Read every value below as a machine-learned estimate of what the stated method would give, not as a calculation or measurement. Some random noise has been added.

The ML-estimated r2SCAN value of the relaxed separation work for an overlayer of Ni(001) on rutile-type TiO2(110) with C at a dose of 3.9e14 cm^-2 at the buried interface (remark: not checked against measurements) is 0.7 J/m2.
For Cr(110) on TiSi-ended Ti5Si3(10-11) (Mn5Si3 structure) with B at 0.35 monolayer coverage where the two meet (remark: not checked against measurements), the ML-estimated r2SCAN relaxed separation work is about 4.7 J/m2.
For a system consisting of the Au(111)/LiNbO3(11-20) (lithium niobate structure) interface with S at 9.8 atoms per nm² (remark: not checked against measurements), the ML-estimated r2SCAN work of separation after relaxation is 0.1 J/m2.
Turning to the Bi(0001)/SiO2(110) (rutile structure) junction incorporating 10.3 B atoms per square nanometre (remark: this method failed a lab check: a work of adhesion's change between two substrates), the ML-estimated r2SCAN+rVV10 relaxed film-substrate work of separation amounts to 0.21 J/m2.
The ML-estimated r2SCAN+rVV10 data give the relaxed work of separation for an overlayer of NiAl(110) on CuAl2-type Ni2B(112) with 1.1e15 B atoms per square centimetre at the buried interface (remark: this method has passed no lab check, and failed one on pairs that react) as 3.0 J/m2.
Modelling Ga2O3(100) (β-gallia structure) covered first with Cl at an areal density of 4.3 nm^-2 and then with Ir(001) (remark: this method failed a lab check: a work of adhesion's change between two substrates) with ML-estimated r2SCAN+rVV10, one finds that the work of separation after relaxation is 0.49 J/m2.
With the ML-estimated r2SCAN functional, the relaxed separation work (lower of the values for leaving the impurity on the film or on the substrate) for the Cu(111)/LiNbO3(11-20) (lithium niobate structure) junction incorporating 4.9e14 atoms/cm² of O (remark: not checked against measurements) works out to about 0.90 J/m².
Going by ML-estimated r2SCAN+rVV10, the relaxed work of separation for CrB-type TaB(111) coated with Na(110), with a sheet density of 4.9e14 Ti atoms per cm² at the boundary (remark: this method has passed no lab check, and failed one on pairs that react) should be 1.3 J/m2.
Modelling Cu(111) on calcium hexaboride-type YB6(111) with B at a dose of 8.1e14 cm^-2 between them (remark: this method has passed no lab check, and failed one on pairs that react) with ML-estimated r2SCAN+rVV10, one finds that the film-substrate work of separation (including relaxation, with the impurity remaining on the surface where it is more stable) is 2.3 J/m2.
For the interfacial work of separation of Mo2C(111) (ζ-Fe2N structure) coated with Li(110), with a sheet density of 3.1e14 Ti atoms per cm² at the boundary (remark: not checked against measurements), ML-estimated r2SCAN yields about 2.13 J/m².
[ML-estimated r2SCAN] The interfacial work of separation (both surfaces relaxed, impurity retained by the one that binds it more strongly) for the TiN(001)/TaN(11-20) (ε-TaN structure) interface after the addition of 5.1e14 atoms/cm² of H (remark: not checked against measurements) is 0.4 J/m2.
ML-estimated r2SCAN predicts the separation energy per unit area (after relaxation, impurity kept on the side that minimizes the energy) for In(101) bonded to Mo-ended cubic perovskite-type SrMoO3(001) with C at 7.6 atoms per nm² in between (remark: not checked against measurements) to be about 0.4 J/m2.
ML-estimated r2SCAN predicts the work of separation (relaxed separated slabs minus the joined interface, per unit area, with the impurity on its preferred side) for TiN(001) in contact with Fe2P-type Pd2Si(11-21) across an interface containing H at a coverage of 0.29 ML (remark: not checked against measurements) to be 0.7 J/m².
If you need the separation energy per unit area (after relaxation, impurity kept on the side that minimizes the energy) for Ca(111) in contact with aluminium diboride-type ScB2(10-11) across an interface containing 10.3 atoms/nm² of S (remark: not checked against measurements), ML-estimated r2SCAN gives about 0.8 J/m2.
Question: For Rh(001) on quartz-type SiO2(0001) with C at a dose of 7.8e14 cm^-2 where the two meet (remark: not checked against measurements), what is the work of separation (relaxed, with the impurity staying on whichever surface gives the lower energy) in ML-estimated r2SCAN? Answer: 0.3 J/m2.
For the relaxed adhesion energy (work per area to split the interface, minimized over which surface keeps the impurity) of the Bi(0001)/corundum-type Al2O3(0001) interface after the addition of H at a coverage of 1.71 ML (remark: this method failed a lab check: a work of adhesion's change between two substrates), ML-estimated r2SCAN+rVV10 yields about 0.3 J/m2.
Going by ML-estimated r2SCAN, the separation energy per unit area (after relaxation, impurity kept on the side that minimizes the energy) for Pb(111) bonded to ZrO2(-111) (baddeleyite structure) with N at an areal density of 2.3 nm^-2 in between (remark: not checked against measurements) should be 0.58 J/m².
